These calculated values have been blurred a little, so none is exact.

Q: What is the approximate r²SCAN E_seg (relative to bulk Si0.75Ge0.25) for the Si0.75Ge0.25/Si(001) heterojunction with Al on an interfacial Ge or Si site (sheet concentration of 1.69×10¹⁴ atoms/cm²) (remark: the alloy is an ordered stand-in)? A: about 0.1 eV.
The value we adopt for the approximate r²SCAN E_seg (relative to bulk In0.5Ga0.5As) of an interstitial hydrogen atom at the interface of In0.5Ga0.5As grown on (001)-oriented InP (sheet concentration of 1.43×10¹⁴ atoms/cm²) is about 0.06 eV.
The approximate r²SCAN prediction for the segregation energy from bulk Si of the Si0.5Ge0.5/Si(111) heterojunction with Al on an interfacial Ge or Si site (sheet concentration of 1.95×10¹⁴ atoms/cm²) (remark: the alloy is an ordered stand-in) is about -0.3 eV.
At the approximate r²SCAN level, the segregation energy from bulk Si for F as an interstitial at the interface of Si0.75Ge0.25 on Si(001) (0.84×10¹⁴ per cm²) (remark: the alloy is an ordered stand-in) is -0.03 eV.
Turning to H in an interfacial interstitial site of the Si0.5Ge0.5/Si(001) heterostructure (sheet concentration of 1.69×10¹⁴ atoms/cm²) (remark: the alloy is an ordered stand-in), the approximate HSE segregation energy from bulk Si amounts to 0.0 eV.
Evaluating the E_seg (relative to bulk In0.5Ga0.5As) for Cd substituting for Al, Ga or In at the In0.5Al0.5As/In0.5Ga0.5As(001) interface (sheet concentration of 1.44×10¹⁴ atoms/cm²) with approximate HSE gives about 0.05 eV.
For the E_seg (relative to bulk Al0.5Ga0.5As) for Bi in place of As at the interface of Al0.5Ga0.5As on GaAs(001) (1.56×10¹⁴ per cm²), the approximate HSE value is -0.11 eV.
Our approximate HSE estimate of the E_seg (relative to bulk Si0.75Ge0.25) for H in an interfacial interstitial site of the Si0.75Ge0.25/Si(001) heterostructure (sheet concentration of 1.69×10¹⁴ atoms/cm²) (remark: the alloy is an ordered stand-in) is about 0.1 eV.
Applied to the Si0.75Ge0.25/Si(110) heterojunction with Zn on an interfacial Ge or Si site (sheet concentration of 1.19×10¹⁴ atoms/cm²) (remark: the alloy is an ordered stand-in), approximate r²SCAN gives the E_seg (relative to bulk Si0.75Ge0.25) as 0.04 eV.
